Approximate values from a learned model for possibly hypothetical materials.

K2NaInP2 in Ibam by ML-r2SCAN and r2SCAN+rVV10 -> electronic contribution to the dielectric constant 5.96
monoclinic Ba11SnO12 in Cm by ML-HSE06, on the structure from r2SCAN -> electronic contribution to the dielectric constant 3.99